These calculated values have been blurred a little, so none is exact

{"compound": "monoclinic HfO2", "system": "Ba_Hf-V_O pair", "method": "approximate HSE06", "energy lowering upon pairing, Ba_Hf(-2) + v_O(+1) → Ba_Hf–v_O(-1) [eV]": 1.78}